All results below come from a machine-learned surrogate that estimates what the named method would give; none is a calculation or measurement. Some random noise has been added.

Property: binding energy (positive if they attract) (between neutral defects); system: Li_Be–H_i in bromellite (BeO); estimated HSE06 value: about 6.6 eV.
For a selenium substitutional on oxygen paired with a vanadium interstitial in quartz-type germanium dioxide, the binding energy E_b for neutral defects (positive if bound) expected from estimated HSE06 is 0.0 eV.
Here the pairwise binding energy for substitutional S on the Se site next to substitutional Hf on the Mo site in 1L-MoSe2 (remark: all defects neutral) is given by estimated HSE06 as 1.0 eV.
At the estimated HSE06 level, the association energy for neutral pair from neutral constituents (> 0 is attractive) for the (Bi_As + Ge_Ga) complex in CuAu-I ordered InGaAs2 (ordered alloy structure) is 0.35 eV.
The binding energy of the complex (positive if bound) for neutral defects obtained with estimated HSE06 for Cu on Si's site next to H on C's site in 4H-SiC (P63mc) is 2.67 eV.
Modelling a sulfur interstitial complexed with a sulfur interstitial in gallium(III) nitride with estimated HSE06, one finds that the binding energy (positive if they attract) (between neutral defects) is 0.9 eV.
What does estimated HSE06 give for the binding energy Eb (energy released on pairing) for neutral pair from neutral constituents of the V_Ga–Pt_Ga complex in gallium(III) arsenide? 0.2 eV.
Property: E_bind (positive if bound) for neutral defects; system: Cr on W's site next to interstitial Cl in 2H-WSe2 (P63/mmc); estimated HSE06 value: 0.12 eV.
For the complex binding energy for neutral defects (positive = bound) of a Pt_In-Fe_In pair in CuAu-type In0.5Ga0.5As (an ordered alloy), estimated HSE06 yields 0.20 eV.
For reference, the estimated HSE06 binding energy (energy released on pairing) for neutral defects for a lithium interstitial complexed with a missing zirconium atom (Li_i–v_Zr) in monoclinic ZrO2 is 5.5 eV.
The estimated HSE06 number for the E_bind (isolated defects minus complex) for neutral pair from neutral constituents of Sb on S's site next to interstitial Fe in 2H-MoS2 (P63/mmc) is about 1.0 eV.
In this work, the binding energy (positive if they attract) (between neutral defects) for Cu on Al's site next to interstitial Ti in rhombohedral LaAlO3 (R-3c) at the estimated HSE06 level is about 7.9 eV.
In estimated HSE06, the binding energy (neutral defects, energy released on pairing) associated with the (Sb_{O}–Pd_{Zn}) defect complex in B4 ZnO is about 3.6 eV.
The estimated HSE06 number for the binding energy Eb (neutral pair from neutral constituents, positive if bound) of interstitial vanadium adjacent to a vacancy on the In sublattice in CuAu-I ordered In₀.₅Ga₀.₅As (an ordered alloy) is about 3.6 eV.
Estimated HSE06 association energy (energy released on pairing) for neutral defects for Co at an interstitial site adjacent to Br at the O position in monoclinic HfO2: -0.2 eV.
